Compound & Symmetry & Method & Electron effective mass along [001] [m0] \\
\hline
CaNbSbS6 & P-31c & ML-r2SCAN & 2.18 \\
RbGeHfF7 & Pnna, No. 52 & ML-r2SCAN & 3.5 \\
KLuO2 & R-3c, No. 167 & ML-r2SCAN & 0.64 \\
CsCaBr3 & Pnma, No. 62 & ML-r2SCAN+rVV10 & 0.41 \\
Sr2Zn2O2TeS & P3m1, No. 156 & ML-r2SCAN & 0.63 \\
Ba3SrCa4Bi2Sb2Se2 & Cm, No. 8 & ML-r2SCAN+rVV10 & 0.44 \\
ordered Ca0.5Sr0.5Br2 & R-3m, No. 166 & ML-r2SCAN+rVV10 & 0.85 \\
RhTaO4 & Pnc2, No. 30 & ML-r2SCAN & 1.85 \\
Mg(H2PaO2)2 & R-3, No. 148 & ML-r2SCAN & 7.2 \\
Ba2CuW3O12 & R-3m, No. 166 & ML-r2SCAN+U & 4.3 \\
Na5Pa2SbAu2O15 & P-1 & ML-r2SCAN & 3.1 \\
Cs2PdBr3F & Amm2, No. 38 & ML-r2SCAN+rVV10 & 1.46 \\
Ca2ZrGe2PbO9 & R3c, No. 161 & ML-r2SCAN & 0.94 \\
KRbTl2Te2 & R3c, No. 161 & ML-r2SCAN+rVV10 & 0.84 \\
CsPbVO4 & Pnma, No. 62 & ML-r2SCAN & 4.5 \\
RbAlMo2O8 & P-3m1, No. 164 & ML-r2SCAN & 13.8 \\